Approximate values from a learned model for possibly hypothetical materials (not calculations)

When magnesium/InGaAs₂(110) is calculated with ML-r2SCAN meta-GGA, the interface energy per unit area is -0.42 J/m^2.

We ran ML-DFT (PBEsol) on the (100) facet of lithium niobium selenide LiNbSe₂ (I4₁/amd) and found that its surface energy σ is 0.38 J/m^2.

We ran ML-r2SCAN meta-GGA on amorphous BaO-doped Lu₂O₃ (13.1 mol% BaO) (remark: a learned potential made the glass) and found that its static relative permittivity is 15.1.

When the (10-10) facet of Cu-Pt compound Cu₂Pt (P6₃/mmc) is calculated with an ML model of the study of adsorption in HSE06+D4 (starting from r²SCAN's structures), the adsorption energy E_ads of CH₃ calculated using HSE06 with the D4 dispersion correction is 0.39 eV.

When single-layer bismuth oxychloride on a palladium(111) electrode is calculated with ML-r²SCAN+rVV10, the rigid work of separation is 0.61 J/m^2.

We ran ML-r²SCAN, quasi-harmonic to first order on the calcium vanadium oxide Ca₂V₂O₇ (C2/c) and found that its r²SCAN orientation-averaged coefficient of linear thermal expansion at 300 K is 4.6 ppm/°C.

We ran an ML model of a learned potential on a-SiO₂-Al₂O₃-Y₂O₃ (25.9 mol% Al₂O₃ and 10.2 mol% Y₂O₃, balance SiO₂) and found that its volumetric mass density is 2.89 g/cc.

When Bi₂OTeS (P4/nmm) is calculated with ML-r2SCAN meta-GGA (remark: without LO-TO splitting), the highest phonon wavenumber at q = 0 (without LO–TO splitting) is 410 cm^-1.

We ran ML-r²SCAN with HSE06 band edges on interstitial Se (Seᵢ) in radium chromium selenide Ra₃Cr₂Se₆ (R-3c) (in the growth limit that most favours this defect) (remark: further charges may be stable) and found that its defect formation energy at mid-gap is 1.23 eV.

When VRbOCl₄ (C2) (T = 300 K) is calculated with ML-r2SCAN meta-GGA, the lattice thermal conductivity κl in the absence of isotopic disorder is 0.69 W m-1 K-1.

We ran ML-r2SCAN meta-GGA on the potassium tantalum niobium oxide K₆TaNb₅O₁₈ (Pm) and found that its optical dielectric constant is 4.75.

We ran an ML model of a dielectric-dependent hybrid+SOC on the β-Al₁.₅In₀.₂₅Ga₀.₂₅O₃–β-Al₁.₂₅In₀.₂₅Ga₀.₅O₃ heterointerface on a (010) β-Al₀.₂₅In₀.₂₅Ga₁.₅O₃ substrate (remark: this method failed a lab check) and found that its valence band offset ΔEv (positive if lower in β-Al₁.₂₅In₀.₂₅Ga₀.₅O₃) is -0.06 eV.

We ran ML-r²SCAN+rVV10 on amorphous As12Ge24Se64 (remark: a learned potential made the glass) and found that its volumetric mass density is 4.21 g/cc.

We ran ML-r²SCAN+rVV10 on a film of ruthenium(0001) on Si-terminated trimolybdenum silicide (110) (A15 structure) (remark: this method failed a lab check) and found that its ideal work of separation is 4.50 J/m^2.

We ran ML-RPBE on the (100) facet of DySi₄Pd₈ (I4/mmm) and found that its sulfur adsorption energy calculated with the RPBE functional is -1.62 eV.

We ran ML-r²SCAN+rVV10 on the lithium magnesium germanide Li₁₅Mg₄Ge (Fm-3c) and found that its estimated band gap is 0.00 eV.

We ran an ML model of a dielectric-dependent hybrid+SOC on the lanthanum gallate–lanthanum scandate heterointerface on a (001) KNbO₃ substrate (remark: this method failed a lab check) and found that its conduction band offset ΔEc (positive if lower in LaGaO₃) is 0.76 eV.

When Fe₅₆Ta₂₀Al₁₆Si₈ amorphous alloy is calculated with ML-r2SCAN meta-GGA (remark: a learned potential made the glass), the volumetric mass density is 9.14 g/cc.

When the lithium thallium cadmium selenide LiTlCd₂Se₄ (I-42m) is calculated with ML-r²SCAN+rVV10 (remark: without LO-TO splitting), the highest phonon wavenumber at q = 0 (without LO–TO splitting) is 325 cm^-1.

We ran ML-HSE06+SOC on the Al₀.₁₈₇₅Ga₀.₈₁₂₅As₀.₇₅P₀.₂₅–Al₀.₆₈₇₅In₀.₃₁₂₅P heterointerface on a (001) GaAs substrate (remark: this method failed a lab check) and found that its valence band offset ΔEv (positive if lower in In₀.₃₁₂₅Al₀.₆₈₇₅P) is 0.63 eV.

When a-Se₅₃Si₂₆Ta₂₁ is calculated with ML-r²SCAN with HSE06's shift (remark: a learned potential made the glass; this method failed a lab check), the estimated Tauc band gap is 1.85 eV.

When Zr₆₁P₂₃Si₁₀Pt₆ amorphous alloy is calculated with ML-r2SCAN meta-GGA (remark: a learned potential made the glass; the modulus is about 15% above a fully relaxed glass's), the E is 130 GPa.

When the Co-Pd-Ag compound CoPd₄Ag (P4/mmm) is calculated with ML-r2SCAN meta-GGA, the estimated band gap is 0.00 eV.

We ran ML-r²SCAN+U on KCoS₂O₈ (C2/m) and found that its modulus of rigidity is 27.3 GPa.